crystal	theory	free energy of segregation to grain boundaries [eV]
Zr-doped Mo at 700 K	ML-DFT-r2SCAN	-0.61
Cl in Pd at 700 K	ML-DFT-r2SCAN	-0.84
Mn in Rh at 500 K	ML-DFT-r2SCAN	-0.14
N-doped Ti at 600 K	ML-DFT-r2SCAN	-0.06
O-doped Co at 800 K	ML-DFT-r2SCAN	-1.00
Ir in Ni at 750 K	ML-DFT-r2SCAN	-0.21
Hg in Pt at 550 K	ML-DFT-r2SCAN	-0.35
Mn-doped Mo at 450 K	ML-DFT-r2SCAN	-0.42
Na-doped Mo at 800 K	ML-DFT-r2SCAN	-1.12
Ru-doped Au at 500 K	ML-DFT-r2SCAN	-0.10
H-doped Ni at 800 K	ML-DFT-r2SCAN	-0.27
Ir-doped Pt at 600 K	ML-DFT-r2SCAN	0.05